1. LaPtCu intermetallic (P6_3/mmc, no. 194): ML-r²SCAN+D4 predicted electronic band gap 0.0 eV
2. Bi(0001) on BaO-ended BaSnO3(001) (cubic perovskite structure): ML-r²SCAN+rVV10 with HSE06 band edges electron barrier height 0.4 eV
3. a-Se0.61Ge0.26Ga0.13: ML-r²SCAN+D3 (remark: a learned potential made the glass) predicted Eg (without band tails) 1.7 eV
4. scandium beryllium aluminum nitride ScBe3Al8N11 (P-1, no. 2): ML-evGW0 predicted electronic band gap 6.1 eV
5. Rb2SiTe4Zn (P6_3, no. 173), temperature: 300: ML-r2SCAN mean κ_lat at 300 K with no phonon–isotope scattering (r2SCAN phonon BTE) 0.4 W/mK
6. Sr2BiMnS5 (P-1), neutral S vacancy, S-rich: ML-r2SCAN E_form 0.9 eV
7. a-Se0.67Ta0.29In0.04: ML-r²SCAN with HSE06's shift (remark: a learned potential made the glass; this method failed a lab check) predicted optical band gap Eg from the Tauc plot 1.9 eV
8. TaPd2 deposited on InAlAs2(001): ML-r2SCAN γ_int 0.7 J m⁻²
9. Ge/Al0.9375Ga0.0625As0.5P0.375Sb0.125 heterojunction grown on In0.0625Ga0.9375As(001): ML-HSE06 + SOC (remark: this method failed a lab check) conduction-band edge of Al0.9375Ga0.0625As0.5P0.375Sb0.125 above that of Ge -0.1 eV
10. As8Fe7O32Tc (Pm, no. 6): ML-r²SCAN+U and PBEsol+U electronic part of the relative permittivity (εel) 4.4
11. BaGdO6PaPu (P-1, no. 2), 300 K: ML-r²SCAN+U κL (isotopically pure) 2.8 W/mK
12. Nb2Te (C2/m), Nb and Te on each other's sites, charge: 0: ML-r2SCAN energy required to interchange two atoms on nearby lattice sites 3.0 eV
13. P63mc CdSe(10-10) on P-4m2 AlGaAs2(100) [zincblende (110)]: ML-r²SCAN+rVV10 with HSE06 band edges valence-band edge of CdSe above that of AlGaAs2 -0.7 eV
14. a-Zn0.88La0.08Ti0.04O1.08: ML-r²SCAN+rVV10 (remark: a learned potential made the glass) mass per unit volume 5.6 g/cm3
15. Sr2La2N3 (C2/m): ML-HSE06 predicted electronic band gap 0.0 eV
16. P4/mcc NbTe4(110) on I-42d AgAlS2(103), fit 2: ML-r²SCAN+rVV10 with HSE06 band edges (remark: this method failed a lab check) electron barrier height 1.6 eV
17. Ru(0001)/KCl(110): ML-r²SCAN+rVV10 with HSE06 band edges electron barrier height 2.5 eV
18. B4Cr5N3 (R3m, no. 160): ML-r2SCAN modulus of elasticity in shear 249 GPa
19. NbPtSiY (P2/m, no. 10): ML-r2SCAN ħω_p 3.3 eV
20. Pnma Ru4Si3(001) on Pnnm PtO2(100): ML-r²SCAN+rVV10 with HSE06 band edges (remark: this method failed a lab check) electron barrier height 0.9 eV
21. H17C14NO7 (P2_12_12_1, no. 19): ML-HSE06 predicted electronic band gap 4.2 eV
22. amorphous Si48Sr30Fe22 oxide: ML-r2SCAN (remark: a learned potential made the glass) energy of formation (E_form) -2.9 eV per atom
23. AlZn2In2AgTe7 (P21), temperature: 300: ML-r²SCAN+rVV10 mean κ_lat at 300 K with no phonon–isotope scattering (r2SCAN phonon BTE) 2.3 W/mK
24. Fe(110)/MgWO4(−111): ML-r²SCAN+rVV10 with HSE06 band edges electron barrier height 0.9 eV
25. NaPbF3 (Pnma): ML-r2SCAN mh 4 m_0
26. yttrium indium niobium oxide YInNb2O8 (I-4m2, no. 119): ML-r2SCAN formation enthalpy -2.9 eV per atom
27. In0.3125Ga0.6875As0.3125Sb0.6875/Ga0.5In0.5As heterojunction grown on InAs(001): ML-HSE06 + SOC (remark: this method failed a lab check) conduction-band edge of In0.5Ga0.5As above that of In0.3125Ga0.6875As0.3125Sb0.6875 -0.4 eV
28. Cu3NbSe4(100)/InAs(100) junction: ML-r²SCAN+rVV10 with HSE06 band edges valence-band edge of Cu3NbSe4 above that of InAs -1.1 eV
29. NaI(110)/InAs(110) junction: ML-r²SCAN+rVV10 with HSE06 band edges valence-band edge of NaI above that of InAs -1.8 eV
30. cesium silver barium fluoride CsAgBa2F6 (C2/c, no. 15): ML-r2SCAN electron band mass 0.7 m_0
31. Hf(0001)/GaN(10−10): ML-r²SCAN+rVV10 with HSE06 band edges electron barrier height 0.9 eV
32. amorphous silicon calcium boron oxynitride (Si0.82Ca0.13B0.05O1.342N0.335): ML-r²SCAN+rVV10 (remark: a learned potential made the glass) mass per unit volume 2.5 g/cm3